Machine-learning estimates, not calculations

ML-r2SCAN+rVV10 run on F-43m BN(100) on R-3m Sb2Te2Se(0001) finished: ideal work of separation = 0.4 J/m2
ML-r2SCAN+rVV10 run on I-42m Cu2WS4 (001) with a Fm-3m PbSe (100) overlayer finished: ideal work of separation = 0.3 J/m2
ML-r2SCAN+rVV10 run on I4/mcm TlInTe2 (110) with a Pm-3m YPt3 (110) overlayer (remark: this method failed a lab check: work of separation) finished: ideal work of separation = 2.4 J/m2
ML-r2SCAN+rVV10 run on R-3m B6As (10-11) with a Pm-3m FeRh (110) overlayer (remark: this method failed a lab check: work of separation) finished: ideal work of separation = 4 J/m2